{"formula": "Rb2GeTe2S", "sg": "P-1", "xc": "ML-r2SCAN+rVV10", "E_coh (SOC) [eV per atom]": 3.05}
{"formula": "Ca2BeAs2", "sg": "Cmc21, orthorhombic", "xc": "ML-r2SCAN+rVV10", "E_coh (SOC) [eV per atom]": 3.99}